Estimates, from a fitted model

Columns: ML-estimated volume modulus [GPa]; ML-estimated Debye temperature [kelvin]
rhenium tungsten oxide (Re0.62W0.38O3) is 164, 359
AsFFeH4NO4 is 40.3, 356
PbCl0.5S1.5 (space group P-3m1, No. 164) is 36.8, 170
Ge2LiP3 is 59, 407
As2BaO6 (space group P42/mnm, No. 136) is 85, 406
P19Ru7Sm2 is 180, 552
CGe4N6Y2 is 113, 470
Nb0.71Mo0.29 is 197, 319
nickel gallium carbide (Ni2GaC) is 165, 365
calcium strontium cobalt arsenide (Ca0.05Sr0.95Co1.92As2) is 64, 264
P2YbSe2 is 46.0, 225
As6Ca2O11 is 38.0, 305
scandium tantalum nickel oxide (ScTaNi2O6) is 192, 527
CdN3SiYb is 165, 445
Ba2HoO6P (space group Fm-3m) is 149, 459
In2K2La6S4Se9 is 44.4, 216
K2RbNbFeO5 is 60, 308
yttrium germanide (YGe4) is 77, 327
Cs2Zn5Ta4O16 is 74, 302
Mo4.95Ta0.05SiGe2 is 236, 491
Co4H2O9Si2 is 101, 487
Zr2.86N3.66O0.34 is 218, 571
Br3I is 8.6, 111
BiAsTeS2 is 38.9, 190